β-Al0.75In0.5Ga0.75O3/β-AlInxGa1−xO3 (x = 0.25) heterojunction, pseudomorphic on β-Ga2O3(010) by an ML model of a dielectric-dependent hybrid with spin–orbit coupling (remark: this method failed a lab check) → barrier height for holes going from the first layer to the second layer 0.12 eV
PbSnxTi1−xO3 (x = 0.25)/NaSbO3 heterojunction, pseudomorphic on PrScO3(001) by an ML model of a dielectric-dependent hybrid with spin–orbit coupling (remark: this method failed a lab check) → barrier height for holes going from the first layer to the second layer 1.44 eV
NaTaO3/NaTaxNb1−xO3 (x = 0.5) heterojunction, pseudomorphic on BaTiO3(001) by an ML model of a dielectric-dependent hybrid with spin–orbit coupling (remark: this method failed a lab check) → barrier height for holes going from the first layer to the second layer -0.11 eV
β-Al0.75In0.5Ga0.75O3/β-AlInxGa1−xO3 (x = 0.25) heterojunction, pseudomorphic on β-Al0.5Ga1.5O3(010) by an ML model of a dielectric-dependent hybrid with spin–orbit coupling (remark: this method failed a lab check) → barrier height for holes going from the first layer to the second layer 0.15 eV
β-Al1.5Ga0.5O3/β-AlIn0.5Ga0.5O3 on β-Al0.75Ga1.25O3(001) by an ML model of a dielectric-dependent hybrid with spin–orbit coupling (remark: this method failed a lab check) → barrier height for holes going from the first layer to the second layer -0.45 eV
LaAlO3/SrZrO3 heterojunction, pseudomorphic on Ca0.5Pb0.5Sn0.5Ti0.5O3(001) by an ML model of a dielectric-dependent hybrid with spin–orbit coupling (remark: this method failed a lab check) → barrier height for holes going from the first layer to the second layer 0.58 eV
PbZrxTi1−xO3 (x = 0.75)/Sr0.5Pb0.5Zr0.75Ti0.25O3 heterojunction, pseudomorphic on SrSnO3(001) by an ML model of a dielectric-dependent hybrid with spin–orbit coupling (remark: this method failed a lab check) → barrier height for holes going from the first layer to the second layer 0.04 eV
PbHfO3/NaTaO3 heterojunction, pseudomorphic on SrTiO3(001) by an ML model of a dielectric-dependent hybrid with spin–orbit coupling (remark: this method failed a lab check) → barrier height for holes going from the first layer to the second layer 1.19 eV
Sr0.5Pb0.5SnO3/YScO3 on SrTiO3(001) by an ML model of a dielectric-dependent hybrid with spin–orbit coupling (remark: this method failed a lab check) → barrier height for holes going from the first layer to the second layer 0.57 eV
KTaxNb1−xO3 (x = 0.5)/BaZrxSn1−xO3 (x = 0.75) heterojunction, pseudomorphic on PrScO3(001) by an ML model of a dielectric-dependent hybrid with spin–orbit coupling (remark: this method failed a lab check) → barrier height for holes going from the first layer to the second layer 0.44 eV
PbSnO3/BaTiO3 heterojunction, pseudomorphic on SrTiO3(001) by an ML model of a dielectric-dependent hybrid with spin–orbit coupling (remark: this method failed a lab check) → barrier height for holes going from the first layer to the second layer 0.27 eV
Ba0.5Pb0.5Hf0.5Ti0.5O3/LaxBi1−xGaO3 (x = 0.5) heterojunction, pseudomorphic on Ba0.5Pb0.5Hf0.5Ti0.5O3(001) by an ML model of a dielectric-dependent hybrid with spin–orbit coupling (remark: this method failed a lab check) → barrier height for holes going from the first layer to the second layer -0.03 eV
SrHfO3/SrSnO3 heterojunction, pseudomorphic on KNbO3(001) by an ML model of a dielectric-dependent hybrid with spin–orbit coupling (remark: this method failed a lab check) → barrier height for holes going from the first layer to the second layer 0.24 eV
CaxPb1−xZrO3 (x = 0.5)/NaSbO3 heterojunction, pseudomorphic on LaScO3(001) by an ML model of a dielectric-dependent hybrid with spin–orbit coupling (remark: this method failed a lab check) → barrier height for holes going from the first layer to the second layer 1.48 eV
SrZrO3/AgSbO3 heterojunction, pseudomorphic on SrTiO3(001) by an ML model of a dielectric-dependent hybrid with spin–orbit coupling (remark: this method failed a lab check) → barrier height for holes going from the first layer to the second layer -0.99 eV
LaAlxY1−xO3 (x = 0.5)/SrxPb1−xHfO3 (x = 0.5) heterojunction, pseudomorphic on NaTaO3(001) by an ML model of a dielectric-dependent hybrid with spin–orbit coupling (remark: this method failed a lab check) → barrier height for holes going from the first layer to the second layer -0.86 eV